A fitted model's guesses

When N on O's site in SrLu2O4 [Pnma] (in the growth that favours it most) is calculated with ML-r²SCAN with HSE06 band edges (remark: further charges may be stable), the defect formation energy with EF halfway between the VBM and CBM is 1.4 eV.